Estimates for ideal, clean interfaces

crystal & functional & remark & ideal work of separation [J/m²] \\
\hline
I4/mmm NbGa3(101) on Pm-3m KMgF3(100) & ML-predicted r²SCAN+rVV10 & this method failed a lab check: work of separation & 0.39 \\
Os(10-10)/Mo3Si(110) interface & ML-predicted r²SCAN+rVV10 & - & 5.56 \\
LaZn(110)/Dy2O3(110) interface & ML-predicted r²SCAN+rVV10 & this method failed a lab check: work of separation & 1.93 \\
interface between Al3Sc(111) and lithium niobate-structured LiNbO3(11−20) & ML-predicted r²SCAN+rVV10 & this method failed a lab check: a work of adhesion's change between two substrates & 1.53 \\
ThRh3(100)/PtP2(100) interface & ML-predicted r²SCAN+rVV10 & this method failed a lab check: work of separation & 4.32 \\
NiAl(110)/GaAs(111)A interface & ML-predicted r²SCAN+rVV10 & this method failed a lab check: work of separation & 1.29 \\
TiW(110) [bcc (110)]/YZn(110) interface & ML-predicted r²SCAN+rVV10 & - & 3.15 \\
MoC(10-10)/Ru(0001) interface & ML-predicted r²SCAN+rVV10 & - & 5.62 \\
BaAg2(112)/HfB2(10-11) interface & ML-predicted r²SCAN+rVV10 & - & 1.96 \\
I41/a SrMoO4(001) on Immm Rb2PtS2(001) & ML-predicted r²SCAN+rVV10 & - & 0.43 \\
monoclinic HfO2(10-1)/AgLaOS(001) interface & ML-predicted r²SCAN+rVV10 & - & 0.89 \\
HfH2(101)/FeF2(101) interface & ML-predicted r²SCAN+rVV10 & this method failed a lab check: work of separation & 1.74 \\